ML estimates for materials that may not exist (not simulated directly):

1. crystalline Hf3AlC4/a-HfO2: ML-r²SCAN (remark: a learned potential made the glass) work of separation with slabs frozen at the interface geometry 3.23 J m⁻²
2. crystalline TaWN2 on amorphous Al2O3: ML-r²SCAN (remark: a learned potential made the glass) work of separation with slabs frozen at the interface geometry 1.18 J m⁻²